These notes report only estimates from a machine-learned model of what the named methods would give, not calculations or measurements. Some random noise has been added.

The pair dissociation energy (energy needed to split the neutral pair into isolated neutral defects) obtained with ML-predicted HSE06 for Ge substituting for Si next to the Br_N substitutional defect in Si3N4 (P63/m) is about 1.5 eV.
We report the ML-predicted HSE06 association energy (energy released on pairing, with all species neutral) for one C atom in place of a host In atom paired with substitutional O on the P site at nearest-neighbour distance in zinc-blende InP as 0.84 eV.
According to ML-predicted HSE06, the pair binding energy (energy of the isolated neutral defects minus that of the neutral pair) for Zr occupying one Si site next to Mo at an interstitial site in SiC (P63mc) equals 0.95 eV.
ML-predicted HSE06 | interstitial Co and a single H atom replacing P side by side in InP (F-43m) | neutral complex binding energy | 1.8 eV
In the case of Au at an interstitial site with Sn substituting for Cd as its nearest neighbour in zinc-blende CdTe, the defect binding energy (pair and separate parts all uncharged, positive means bound) from ML-predicted HSE06 is 0.9 eV.
The table lists the ML-predicted HSE06 defect-pair binding energy (all species neutral, positive for attraction) for substitutional Fe on the Ti site and one Sr atom in place of a host Ti atom on neighbouring sites in rutile TiO2 as 0.9 eV.
Property: pairwise binding energy; system: substitutional Bi on the Sr site with an interstitial Fe atom as its nearest neighbour in SrTiO3 (remark: all defects neutral); ML-predicted HSE06 value: 1.3 eV.
